Output of a DFT surrogate for possibly hypothetical materials (not first-principles results).

Formula  Symmetry  Theory  Remark  Result
Nb16TePt4Se3  P4/mcc  ML-DFT (r2SCAN)  -  interband ε2 at 3 eV 18.0
cubic Mo24W7Ge  Fm-3m  ML-DFT (r2SCAN)  -  spectral reflectance R(λ) at 550 nm 59.5 %
orthorhombic Zr5Na3K2O5F15  Cmc21  ML-r2SCANh, of the electrons alone, at long wavelengths  -  index of refraction (n) 1.573
triclinic FeScAsBr2O9  P-1  ML-DFT (r2SCAN)  -  average phonon frequency 370 cm-1
orthorhombic Cu2Ba3O5  Immm  ML-hybrid DFT (HSE06)  -  αe 22.2 Å³ per formula unit
TlRe3S4Cl2  P-1  ML-r2SCAN+rVV10 shifted to the HSE06 gap  -  optical birefringence at 589 nm 0.154
RuB2 on InGaAs2(001)  -  ML-r2SCAN with HSE06 band edges  this method failed a lab check  EF − Ev at the interface 0.59 eV
rhombohedral Zn2VHf  R3m  ML-DFT (r2SCAN)  -  interband ε2 at 1.5 eV 28.0